Estimates, from a fitted model

# ML-estimated out-of-plane lattice constant of La₃Co₂₉B₁₀Pb₄ (P4/nmm, tetragonal): 7.27 Å